Th3Cd7Ge7As18 (space group P-1), temperature: 300 by ML-r²SCAN+rVV10 => isotopically pure average lattice thermal conductivity at 300 K (r2SCAN, BTE) 1.55 W m-1 K-1
Sr₇Si₂RuS₂O₄ (space group I4/mmm), neutral sulfur monovacancy, S-rich chemical potentials by ML-r²SCAN+rVV10 => energy of formation 5.29 eV
Nd₅V₂O₁₂ (space group C2/m) by ML-DFT-PBEsol (remark: 4f levels left out) => predicted E_gap 0.17 eV
Ta5Al15Ni16Sn10Te24 (space group P21) by ML-DFT-r2SCAN => incompressibility 68 GPa
Sc₄ZnSb₅ (space group I4/m) by ML-r²SCAN+rVV10 => unscreened plasma frequency 3.04 eV
amorphous strontium yttrium lanthanum oxide (Sr₀.₄₃Y₀.₃₈La₀.₁₉O₁.₂₈₅) by ML-DFT-r2SCAN (remark: a learned potential made the glass) => DC dielectric constant 17.3
β-(In₀.₂₅Ga₀.₇₅)₂O₃/β-(Al₀.₃₇₅Ga₀.₆₂₅)₂O₃ (substrate: β-Ga₂O₃(2̄01)) by an ML model of a dielectric-dependent hybrid + SOC (remark: this method failed a lab check) => conduction-band offset (β-Al₀.₇₅Ga₁.₂₅O₃ minus β-In₀.₅Ga₁.₅O₃) 0.76 eV
BaCaYSbO₆ (space group P1̄) by ML-DFT-r2SCAN => modulus of rigidity 71 GPa